1. RbBaFeRu3As4 (Pmm2): ML-r²SCAN energy of the lowest non-ferromagnetic order relative to the ferromagnetic state -67 meV per magnetic atom
2. Cs2LaInS2O2 (P-1), temperature: 300 K: ML-r2SCAN+rVV10 lattice component of thermal conductivity (κl) 1.2 W m⁻¹ K⁻¹
3. NaLaS2 (P-4m2), at 300 K: ML-r²SCAN frequency at 50% cumulative lattice thermal conductivity 55 cm-1
4. sodium telluride (Na2Te) (Pnma): ML-r2SCAN+rVV10 F_vib(1000 K) -489 meV/atom